Machine-learning estimates, not calculations

ML-predicted HSE06 run on wurtzite AlN, Na_Al substitutional defect and Si at a site normally held by Al side by side (remark: shallow levels aren't counted) finished: transition level above valence band (0/-1) = 1.32 eV
estimated HSE06 run on monoclinic ZrO2 (space group P21/c), S_O-Sc_Zr complex (remark: shallow levels aren't counted) finished: thermodynamic +5/+3 level above the valence band = 1.18 eV
surrogate HSE06 run on anatase TiO2, Ga on the Ti sublattice paired with an extra Co atom between lattice sites at nearest-neighbour distance (remark: shallow levels aren't counted) finished: +1/0 charge-state transition energy above the VBM = 2.95 eV
estimated HSE06 run on 3C-SiC, single Sb atom replacing C as a nearest neighbour of one Be atom in place of a host Si atom (remark: shallow levels aren't counted) finished: ε(0/-1) referenced to the valence band edge = 0.94 eV
surrogate HSE06 run on baddeleyite-type HfO₂, interstitial vanadium complexed with O-site N (remark: shallow levels aren't counted) finished: charge-state transition level (+4/+2) referenced to the VBM = 0.93 eV
ML-predicted HSE06 run on alpha-quartz GeO2 (space group P3121), Mg_Ge-Nb_Ge complex (remark: shallow levels aren't counted) finished: 0/-1 level, VBM-referenced = 2.32 eV
ML-HSE06 run on orthorhombic Si2N2O, single Ca atom replacing Si and the W-on-Si substitution side by side (remark: shallow levels aren't counted) finished: ε(0/-1) above the valence band maximum = 3.29 eV
ML-estimated HSE06 run on α-Al2O3, Ga_O-Mn_Al pair (remark: shallow levels aren't counted) finished: energy of the +6/+5 transition above the valence band top = 0.31 eV